crystal & symmetry & theory & remark & result \\
\hline
silicon (001) with a LaNi$_3$ overlayer & - & ML-DFT (r2SCAN) & - & interface energy -0.85 J/m² \\
B$_6$FeO$_{18}$ScSr$_6$ & No. 148 & ML-r2SCAN+U and HSE06 & - & electronic part of the relative permittivity (ε$_{el}$) 3.12 \\
film of tin sesquisulfide (001) on zinc oxide (11-20) & - & ML-r2SCAN+rVV10 with HSE06 band edges & - & valence-band edge of Sn$_2$S$_3$ above that of ZnO 1.57 eV \\
amorphous Al$_2$O$_3$–SrO–SiO$_2$ (41.8 mol% Al$_2$O$_3$, 38.3 mol% SrO, 19.9 mol% SiO$_2$) & - & an ML model of a learned potential & - & mass per unit volume 3.26 g cm⁻³ \\
monolayer GeSe on Bi(01-12) & - & ML-r2SCAN+rVV10 with HSE06 band edges & this method failed a lab check & Schottky barrier height for electrons 1.00 eV \\
2L-Bi$_2$S$_3$ & - & ML-r2SCAN+rVV10 & this method failed a lab check & work of separation 0.271 J/m² \\
β-In$_{0.25}$Ga$_{1.75}$O$_3$/β-Al$_{0.25}$In$_{0.5}$Ga$_{1.25}$O$_3$ heterojunction on a (001) β-Al$_{1.25}$In$_{0.25}$Ga$_{0.5}$O$_3$ substrate & - & an ML model of a dielectric-dependent hybrid + SOC & this method failed a lab check & conduction-band edge of β-Al$_{0.25}$In$_{0.5}$Ga$_{1.25}$O$_3$ above that of β-In$_{0.25}$Ga$_{1.75}$O$_3$ -0.04 eV \\
O-terminated diamond (111) with a Sc$_3$RuC$_4$ overlayer & - & ML-DFT (r2SCAN) & - & interface energy -5.79 J/m² \\